Values estimated by a neural network for known or invented materials (not first-principles results):

GaSb/In$_{0.6875}$Ga$_{0.3125}$Sb grown on GaAs$_{0.6875}$Sb$_{0.3125}$(001) by ML-HSE06 + SOC (remark: this method failed a lab check) -> E$_{c}$(In$_{0.6875}$Ga$_{0.3125}$Sb) - E$_{c}$(GaSb) -0.42 eV
monoclinic Sn$_{3}$Ag$_{2}$Zn$_{5}$S$_{10}$ in No. 9, at a temperature of 300 K by ML-r2SCAN+rVV10 -> k$_{L}$ (no isotope scattering) 1.30 W m⁻¹ K⁻¹
rhombohedral Ag$_{2}$FeMn$_{4}$O$_{2}$F$_{12}$ in No. 160 by ML-PBEsol+U (remark: without LO-TO splitting) -> ω$_{max}$(Γ) 663 cm^-1
rhombohedral RbCsSeO$_{2}$S in No. 148 by ML-r2SCAN -> hole effective mass 8.0 m0
(Sn,La)O$_{x}$-inserted amorphous SiO$_{2}$/HfO$_{2}$ (inserted cations: 75% Sn, 25% La) by ML-r2SCAN (remark: a learned potential made the glass; this method failed a lab check; the HfO2 is largely crystalline) -> ΔV$_{th}$ -0.196 V
tetragonal ordered Hf$_{2.625}$Ti$_{0.375}$TaCoW in No. 99 by ML-r2SCAN -> ħω_p 3.15 eV
YVCu in Pnma, (101) surface by ML-r2SCAN -> surface energy γ 1.34 J m-2
monoclinic Ru$_{2}$ThY$_{2}$ in No. 15, ruthenium vacancy migration, path: the easiest by ML-r2SCAN on a learned potential's paths -> diffusion energy barrier 1.60 eV
non-crystalline Ge$_{0.79}$C$_{0.17}$B$_{0.04}$ (2.183 g/cm3) by ML-r2SCAN+rVV10 (remark: a learned potential made the glass) -> energy of formation 0.38 eV per atom
MoPt2Si3 on GaN(000-1) by ML-r2SCAN with HSE06 band edges (remark: this method failed a lab check) -> n-type Schottky barrier height 0.65 eV
Al$_{0.6875}$Ga$_{0.3125}$P/In$_{0.0625}$Al$_{0.9375}$As$_{0.625}$P$_{0.375}$ grown on GaAs$_{0.375}$P$_{0.625}$(001) by ML-HSE06 + SOC (remark: this method failed a lab check) -> E$_{c}$(In$_{0.0625}$Al$_{0.9375}$As$_{0.625}$P$_{0.375}$) - E$_{c}$(Al$_{0.6875}$Ga$_{0.3125}$P) 0.01 eV
TaN (100)/1L-GeS junction by ML-r2SCAN+rVV10 -> work of separation without relaxation 2.70 J m-2
U4RbCs7Cl20F4 in Cm by ML-HSE06 -> predicted bandgap energy 3.09 eV
triclinic W$_{2}$U$_{2}$Cs$_{2}$O$_{13}$ in No. 2 by ML-HSE06 -> ΔE$_{f}$ -2.66 eV per atom
non-crystalline Si$_{0.38}$Al$_{0.33}$B$_{0.29}$O$_{x}$ by ML-r2SCAN+rVV10 (remark: a learned potential made the glass) -> energy of formation -2.89 eV per atom
hexagonal KNpO$_{5}$C in No. 194 by ML-r2SCAN -> effective mass of electrons 16.2 m0